Surrogate-model predictions

| Crystal | Functional | Separation work [J/m^2] |
|---|---|---|
| tetragonal MgF$_2$ (100) covered by rhombohedral ZnSnO$_3$ (11$\bar{2}$0) | ML-estimated r²SCAN+rVV10 | 2.08 |